1. tetragonal Sc3SnSe2 in I-4: ML-HSE06 with spin-orbit coupling estimated band gap Eg 0.00 eV